Estimates, from a fitted model

Using Al$_3$YB$_2$? Its ML-estimated average volume per atom is 13.86 Å³ per atom.
Using AlPSeBr$_{10}$? Its ML-estimated average volume per atom is 33.2 Å³ per atom.
Using NiCd$_4$? Its ML-estimated average volume per atom is 20.0 Å³ per atom.